ML estimates:

Formula & Symmetry & Case & Functional & Remark & Result \\
\hline
cubic CdTe(110) with a hexagonal WS₂(0001) overlayer, coincidence cell 2 & - & - & ML-r2SCAN+rVV10 & this method failed a lab check & work of separation 0.19 J/m² \\
monolayer PdSe2 on CoSi2(111) & - & - & ML-r2SCAN+rVV10 & - & unrelaxed work of separation 2.07 J/m² \\
Ga2TeF4 & P21/m & - & ML-r2SCAN+rVV10 & without LO-TO splitting & highest zone-center phonon 554 cm⁻¹ \\
Cu₂MnTiS₄ & I4̄2m, no. 121 & - & ML-r²SCAN & - & static dielectric constant 12.2 \\
BaCo₄Pd & P6̄m2, no. 187 & - & ML-r²SCAN & - & shear modulus 31.7 GPa \\
Na₃GaP₂ & P2₁/m, no. 11 & - & ML-r²SCAN & - & predicted band gap 1.45 eV \\
amorphous As58La42 oxide & - & - & ML-HSE06 & a learned potential made the glass & predicted gap with tail states 4.92 eV \\
CdB₄N₄ & P6̄m2, no. 187 & N vacancy (Vac_N) diffusion, path: the easiest & ML-r2SCAN on a learned potential's paths & - & migration barrier 2.37 eV \\
Sc₄TiAl₅ & P4/mbm, no. 127 & - & ML-r²SCAN & without LO-TO splitting & highest zone-center phonon 343 cm⁻¹ \\
Mo₃Ga & Pm3̄m, no. 221 & Mo/Ga site exchange, charge: 0 & ML-r²SCAN & - & energy to exchange two nearby atoms 1.86 eV \\
ReB2 on CdS(000-1) & - & - & ML-r²SCAN & - & interface energy 2.11 J/m² \\
orthorhombic BiTaO₄ & - & Tc replacing Ta & an ML model of the study of a defect (r2SCAN, against HSE06's band edges, with one trapped carrier's self-interaction removed) & further charges may be stable & defect's formation energy in mid-gap, under the growth that favours it 0.47 eV \\
YF₃ & P6₃/m, no. 176 & F self-interstitial & ML-r2SCAN with HSE06 band edges & further charges may be stable & transition level above valence band (+1/0) 1.35 eV \\
β-Al₁.₅In₀.₂₅Ga₀.₂₅O₃/β-AlIn₀.₅Ga₀.₅O₃ heterostructure, pseudomorphic on β-Al₀.₅Ga₁.₅O₃(2̄01) & - & - & an ML model of a dielectric-dependent hybrid+SOC & this method failed a lab check & electron barrier from the first layer into the second -0.76 eV \\
film of cubic ZnGa₂O₄(110) on rhombohedral BiAlO₃(112̄0) & - & - & ML-r2SCAN+rVV10 with HSE06 band edges & - & valence offset (film less substrate) -0.57 eV \\
interface between Ce(001) and rutile-structured TiO₂(110) & - & - & ML-r2SCAN+rVV10 with HSE06 band edges & - & electron barrier 0.25 eV \\